Estimated by a model fitted to DFT

## Pt$_3$Si(110) deposited on Mo$_2$GaC(0001)
surrogate r²SCAN+rVV10 results
work of separation W$_{sep}$: 4.9 J/m^2

## Fm-3m Ni(110) on Pnnm PtGe2(110)
surrogate r²SCAN+rVV10 results
work of separation W$_{sep}$: 3.48 J/m^2

## niobium phosphide (103) deposited on tellurium dioxide (110)
surrogate r²SCAN+rVV10 results
remark: this method failed a lab check: work of separation
work of separation W$_{sep}$: 0.95 J/m^2

## Fm-3m ScS(100) on Pmmn Ag3Sn(100)
surrogate r²SCAN+rVV10 results
work of separation W$_{sep}$: 1.01 J/m^2

## gold(100) deposited on InGaSb$_2$(100) [zincblende (110)]
surrogate r²SCAN+rVV10 results
remark: this method failed a lab check: work of separation
work of separation W$_{sep}$: 1.47 J/m^2

## bismuth ruthenate (110) deposited on scandium dodecaboride (110)
surrogate r²SCAN+rVV10 results
work of separation W$_{sep}$: 3.56 J/m^2

## Ag(001) on Ta3N5(110) (pseudobrookite structure)
surrogate r²SCAN+rVV10 results
remark: this method failed its lab check
work of separation W$_{sep}$: 1.1 J/m^2

## P6/mmm CoSn(10-10) on I41/a CaWO4(101)
surrogate r²SCAN+rVV10 results
remark: this method failed a lab check: work of separation
work of separation W$_{sep}$: 0.85 J/m^2

## ruthenium dioxide (101) deposited on Te$_3$SeO$_8$(001)
surrogate r²SCAN+rVV10 results
remark: this method failed a lab check: work of separation
work of separation W$_{sep}$: 0.59 J/m^2

## ZrMo$_2$(110) deposited on tantalum hemicarbide (0001)
surrogate r²SCAN+rVV10 results
work of separation W$_{sep}$: 4.67 J/m^2

## vanadium monoboride (111) deposited on YRh$_2$(100)
surrogate r²SCAN+rVV10 results
work of separation W$_{sep}$: 4.02 J/m^2

## monoclinic molybdenum dioxide (100) deposited on ScNiBi(110)
surrogate r²SCAN+rVV10 results
remark: this method failed a lab check: work of separation
work of separation W$_{sep}$: 1.6 J/m^2